Surrogate-model predictions

a Cu(001)/MgAl2O4(001) stack was studied in estimated r2SCAN+rVV10 (remark: this method failed a lab check: a work of adhesion's change between two substrates), where its work of separation equals 0.78 J/m2.